Estimates for ideal, clean interfaces

Fm-3m Li2O(111) on Pna21 BiInO3(010) was studied in ML-predicted r²SCAN+rVV10, where its work of separation equals 0.68 J/m². Within ML-predicted r²SCAN+rVV10, orthorhombic zinc orthostannate (100) [spinel (110)] deposited on cubic ScNiBi (110) is found to have a work of separation of 2.16 J/m². Within ML-predicted r²SCAN+rVV10, cubic Co2MnSi (110) deposited on hexagonal boron nitride (0001) (remark: this method failed a lab check: work of separation) is found to have a work of separation of 0.42 J/m². Within ML-predicted r²SCAN+rVV10, orthorhombic TaNi3 (001) deposited on cubic calcium sulfide (100) (remark: this method failed a lab check: work of separation) is found to have a work of separation of 1.53 J/m². Within ML-predicted r²SCAN+rVV10, Fddd TiSi2(010) on C2/c BiVO4(110) (remark: this method failed a lab check: work of separation) is found to have a work of separation of 1.12 J/m². Within ML-predicted r²SCAN+rVV10, hcp osmium (0001) deposited on tetragonal dinickel boride (110) is found to have a work of separation of 4.81 J/m². Within ML-predicted r²SCAN+rVV10, hexagonal vanadium aluminum carbide (0001) deposited on tetragonal BaNb4O6 (001) is found to have a work of separation of 2.4 J/m². Within ML-predicted r²SCAN+rVV10, cubic lanthanum monotelluride (100) deposited on cubic gallium nitride (111)A (remark: this method failed a lab check: work of separation) is found to have a work of separation of 2.29 J/m². Within ML-predicted r²SCAN+rVV10, P63/mcm Hf5Si3(10-11) on Fm-3m Au(110) is found to have a work of separation of 3.76 J/m². Within ML-predicted r²SCAN+rVV10, hexagonal Pm (0001) deposited on pyrite-type ruthenium ditelluride (100) (remark: this method failed a lab check: work of separation) is found to have a work of separation of 2.51 J/m². Pm-3m LaPb3(111) on Fd-3m Ge(111) was studied in ML-predicted r²SCAN+rVV10 (remark: this method failed a lab check: work of separation), where its work of separation equals 1.64 J/m². Within ML-predicted r²SCAN+rVV10, Pm-3m NiAl(110) on Pm-3m LaMg(110) is found to have a work of separation of 2.5 J/m². fcc cobalt (111) deposited on rhombohedral KErTe2 (0001) was studied in ML-predicted r²SCAN+rVV10 (remark: this method failed a lab check: work of separation), where its work of separation equals 0.37 J/m². orthorhombic BaPd (010) deposited on orthorhombic thallium iodide (001) was studied in ML-predicted r²SCAN+rVV10 (remark: this method failed a lab check: work of separation), where its work of separation equals 0.72 J/m². Within ML-predicted r²SCAN+rVV10, rhombohedral barium hexafluoronickelate(IV) (10-10) deposited on tetragonal hafnium oxide (001) is found to have a work of separation of 0.52 J/m². α-Mg3Sb2 (10-11) deposited on rhombohedral sodium yttrium sulfide (0001) was studied in ML-predicted r²SCAN+rVV10, where its work of separation equals 0.62 J/m². Within ML-predicted r²SCAN+rVV10, P-4m2 InGaP2(112) [zincblende (110)] on I-42d CuBSe2(101) is found to have a work of separation of 1.05 J/m². Within ML-predicted r²SCAN+rVV10, cubic Co2MnGa (100) deposited on rhombohedral SmSI (0001) (remark: this method failed a lab check: work of separation) is found to have a work of separation of 0.64 J/m². the lanthanum gallate (100)/lanthanum (111) interface was studied in ML-predicted r²SCAN+rVV10 (remark: this method failed a lab check: a work of adhesion's change between two substrates), where its work of separation equals 2.45 J/m². cubic MgPd (110) deposited on WC-type molybdenum phosphide (10-11) was studied in ML-predicted r²SCAN+rVV10, where its work of separation equals 2.86 J/m². antifluorite diiridium phosphide (111) deposited on tetragonal digallium pentatelluride (100) was studied in ML-predicted r²SCAN+rVV10 (remark: this method failed a lab check: work of separation), where its work of separation equals 1.8 J/m². Within ML-predicted r²SCAN+rVV10, trigonal Zr5Te6 (11-20) deposited on tetragonal yttrium tetraboride (100) is found to have a work of separation of 1.9 J/m². cubic manganese sulfide (100) deposited on rhombohedral Ge4As2Te7 (0001) was studied in ML-predicted r²SCAN+rVV10, where its work of separation equals 0.43 J/m². Within ML-predicted r²SCAN+rVV10, cubic iron rhodium (110) deposited on orthorhombic SrSn (001) is found to have a work of separation of 1.93 J/m². hexagonal niobium nitride (10-10) deposited on CaFe2O4-type strontium indate (100) was studied in ML-predicted r²SCAN+rVV10 (remark: this method failed a lab check: work of separation), where its work of separation equals 1.61 J/m². Within ML-predicted r²SCAN+rVV10, monoclinic CuAl (10-1) deposited on orthorhombic scandium monogermanide (001) is found to have a work of separation of 2.42 J/m². bcc niobium (100) deposited on silica (110) (I-42d) was studied in ML-predicted r²SCAN+rVV10 (remark: this method failed a lab check: work of separation), where its work of separation equals 2.19 J/m². Within ML-predicted r²SCAN+rVV10, cubic yttrium hexaboride (110) deposited on cubic rubidium telluride (110) (remark: this method failed a lab check: work of separation) is found to have a work of separation of 1.08 J/m². Within ML-predicted r²SCAN+rVV10, Im-3m V(110) on R-3m CaCN2(01-12) (remark: this method failed a lab check: work of separation) is found to have a work of separation of 1.36 J/m². Within ML-predicted r²SCAN+rVV10, orthorhombic Cu2SnTe3 (101) deposited on L10 platinum manganese (110) is found to have a work of separation of 1.83 J/m². Within ML-predicted r²SCAN+rVV10, WC-type molybdenum phosphide (0001) deposited on tetragonal MnGa (001) is found to have a work of separation of 4.55 J/m². orthorhombic yttrium monosilicide (010) deposited on CsCl-type SmRh (111) was studied in ML-predicted r²SCAN+rVV10, where its work of separation equals 2.79 J/m².